Estimates from a network trained on simulations for possibly hypothetical materials (not calculations):

[ML-r2SCAN on a learned potential's paths] Co4Zn11 (P-1), Zn diffusion via vacancies, path: the easiest: migration energy = 0.4 eV
[ML-r2SCAN+U on a learned potential's paths] SrNiO2 (Cmcm), Sr diffusion via vacancies, ion charge: 2, path: the easiest: migration energy = 1.5 eV